Estimated by a model fitted to DFT

Compound, Theory, Work of separation [J/m²]
HfTe2(0001) with a fcc Co(100) overlayer, ML-estimated r2SCAN+rVV10, 1